Estimates from a network trained on simulations for possibly hypothetical materials (not simulated directly).

We ran ML-r²SCAN+rVV10 on amorphous Zn29.4Ge7.6W3.4Sn1.7O58 (remark: a learned potential made the glass) and found that its density is 5.6 g/cm³.